Estimates only: a machine-learned model predicted what each named method would give, and no value below is a calculation or measurement. Some random noise has been added.

As for the Sc-on-Si substitution as a nearest neighbour of F substituting for Si in Si (Fd-3m), the neutral-state binding energy with ML-predicted HSE06 comes out at 3.36 eV.
For interstitial Ni held at the dopant-decorated vacancy PV in germanium, we find the ML-predicted HSE06 interstitial trapping energy (energy before capture minus energy after, neutral charge states throughout) to be 3.80 eV.
For the interstitial binding energy (relative to the existing neutral cluster and a distant neutral interstitial, positive if bound) of the vacancy-centred P2V cluster in Ge after capturing interstitial Zr, ML-predicted HSE06 yields about 3.0 eV.
[ML-predicted HSE06] The pair binding strength (energy by which the neutral pair lies below its separate neutral constituents) for the W interstitial and a substitutional Cl atom side by side in silicon is 2.22 eV.
For reference, the ML-predicted HSE06 association energy (energy released on pairing, with all species neutral) for Nb occupying one Ge site in the first coordination shell of Se at a site normally held by Ge in Ge (Fd-3m) is about 1.97 eV.
The value we adopt for the ML-predicted HSE06 binding energy (separated minus paired, all defects neutral) of the Bi-on-Ge substitution with substitutional Br on the Ge site as its nearest neighbour in germanium is 1.18 eV.
Note on a defect pair in SiGe, ordered as zinc blende (the real alloy is random) with the S_Si substitutional defect next to a single Sb atom replacing Ge: pair dissociation energy (energy needed to split the neutral pair into isolated neutral defects) with ML-predicted HSE06 is 1.04 eV.
The ML-predicted HSE06 value of the pair binding energy (energy of the isolated neutral defects minus that of the neutral pair) for a pair of adjacent defects in silicon comprising Ge on a host lattice site and a single Sc interstitial is 0.19 eV.
We report the ML-predicted HSE06 neutral complex binding energy for one Fe atom in place of a host Si atom and the Ti-on-Si substitution side by side in Si as about 1.5 eV.
With ML-predicted HSE06, the defect-pair binding energy for an extra Cu atom between lattice sites and the Ag_i defect side by side in SiGe, ordered as zinc blende (the real alloy is random) (remark: all defects neutral) is 0.5 eV.
Entry for Ca occupying one Ge site immediately neighbouring the Bi_Ge substitutional defect in Ge: ML-predicted HSE06 association energy (energy released on pairing, with all species neutral) = 1.9 eV.
The binding energy that ML-predicted HSE06 assigns to the Nb_i defect paired with Ti substituting for Si at nearest-neighbour distance in silicon (remark: all defects neutral) is 1.8 eV.
As for the Ni interstitial added to the vacancy-centred PV cluster in germanium, the interstitial detachment energy (cost of moving the added interstitial far from the cluster, all species neutral) with ML-predicted HSE06 comes out at 3.3 eV.
For reference, the ML-predicted HSE06 defect-pair binding energy (all species neutral, positive for attraction) for a single W interstitial next to Se occupying one Ge site in SiGe, ordered as zinc blende (the real alloy is random) is 0.6 eV.
Entry for Ge containing interstitial vanadium attached to a complex of one vacancy and one Sb on adjoining lattice sites: ML-predicted HSE06 trapping energy (energy released when the neutral cluster binds one more neutral interstitial) = 2.8 eV.
For a system consisting of silicon containing Mn at an interstitial site attached to the vacancy-dopant cluster Al4V, the ML-predicted HSE06 incremental binding energy (separate cluster and interstitial minus the combined complex, all neutral) is about 2.4 eV.
The ML-predicted HSE06 data give the binding energy (separated minus paired, all defects neutral) for Pt at a site normally held by Si and a substitutional In atom on neighbouring sites in Si (Fd-3m) as 0.5 eV.
For reference, the ML-predicted HSE06 sequential binding energy (energy with which the preformed neutral cluster holds one further neutral interstitial) for the Cr interstitial trapped by a vacancy whose nearest neighbours include one Si in germanium is 3.90 eV.
